Predictions of a model fitted to DFT for materials that may not exist (not calculations):

Q: What does ML-r2SCAN+rVV10 with HSE06 band edges give for AlInP2 (100) [zincblende (110)] covered by Xe (111)?
A: The valence-band edge of the film above that of the substrate is -2.59 eV.